* (001) Ge5P12S5 surface (space group P21/m): ML-r2SCAN+rVV10 VBM depth below vacuum 5.70 eV